ML estimates.

## Li2MnP4PtO14 (P2/m)
ML-r2SCAN meta-GGA results
me*: 5.6 m_e

## I4/mmm ZrH2(101) on F-43m AlP(110)
ML-r²SCAN+rVV10 results
remark: this method failed a lab check
work of separation (WoS): 1.37 J/m²

## CePa3C4 (P4/mmm), (102)-oriented surface
ML-r2SCAN meta-GGA results
surface formation energy: 1.26 J/m²

## Cs4Zn2PbSn (Amm2), temperature: 300
ML-r²SCAN+rVV10 results
direction-averaged phonon thermal conductivity of the isotopically pure crystal at room temperature from the Boltzmann transport equation with r2SCAN: 0.40 W/(m K)

## C10H8ClMnN3O2 (P-1)
ML-HSE06 hybrid DFT results
estimated VBM–CBM gap: 3.20 eV

## Mn4Cu4Pb4O21F2 (C2)
ML-r²SCAN+U and HSE06 results
static εr: 18.0

## Ba2SnTe4 (Pnma), (100)-oriented surface, from the bulk band edges
ML-HSE06 hybrid DFT results
ionization energy: 4.92 eV

## β-In0.25Ga1.75O3/β-In2O3 on β-Al0.5Ga1.5O3(001)
an ML model of a dielectric-dependent hybrid+SOC results
remark: this method failed a lab check
conduction-band offset (β-In2O3 minus β-In0.25Ga1.75O3): -1.07 eV

## HfO2(011) (Pbca) on NiF2(100) (P42/mnm), lattice match 2
ML-r²SCAN+rVV10 with HSE06 band edges results
valence-band offset (HfO2 minus NiF2): 0.56 eV

## K3CaMg3BiH8 (P1)
ML-r2SCAN meta-GGA results
me*: 0.60 m_e

## Al2Te3 (Imm2), (110) surface, from the bulk band edges
ML-r²SCAN+rVV10 results
ionization energy: 5.46 eV

## Cu2CdSnS4(001) (I-42m) on LaOF(100) (P4/nmm), lattice match 2
ML-r²SCAN+rVV10 with HSE06 band edges results
valence-band offset (Cu2CdSnS4 minus LaOF): 1.77 eV

## Ga0.8Ti0.2O1.16N0.29/GaN gate stack
ML-r²SCAN with hybrid band edges results
remark: a learned potential made the glass; this method failed a lab check
electron barrier height: 0.68 eV

## Pt host with Bi solute at T = 650 K
ML-r2SCAN meta-GGA results
free energy of grain boundary segregation: -0.70 eV

## a-(Nb2O5)0.47(Ta2O5)0.45(In2O3)0.08
ML-r²SCAN+rVV10 results
remark: a learned potential made the glass
Young's modulus: 76 GPa

## Sn2NbO2N3 (Cmcm), (111)-oriented surface
ML-r2SCAN meta-GGA results
surface formation energy: 1.11 J/m²

## a-Nb38As33Se29
ML-r²SCAN+rVV10 results
remark: a learned potential made the glass
per-atom formation energy: -0.51 eV atom⁻¹

## ScPt5Al2 (I4/mmm)
ML-PBEsol+SOC results
resistivity ρ at 300 K: 13.0 micro-ohm cm

## IrSi (Pnma), (001) surface
ML-r2SCAN meta-GGA results
surface formation energy: 2.01 J/m²

## CuHf2O5 (P1), (1-34)-oriented surface, from the bulk band edges
ML-r2SCAN meta-GGA results
ionization energy: 6.04 eV

## Ca13Cu2Sn4Te15S4 (I212121), 300 K
ML-r2SCAN meta-GGA results
lattice thermal conductivity κl in the absence of isotopic disorder: 0.75 W/(m K)

## Ba12NdGe2Pt3Rh4 (Cm)
ML-r2SCAN meta-GGA results
resistivity ρ at 300 K: 125 micro-ohm cm

## Ba24Ta8O43 (P1)
ML-r2SCAN meta-GGA results
mh*: 5.1 m_e

## AuIn2(111)/1L-Bi2Te3 junction
ML-r²SCAN+rVV10 with HSE06 band edges results
remark: this method failed a lab check
n-type Schottky barrier height: -0.75 eV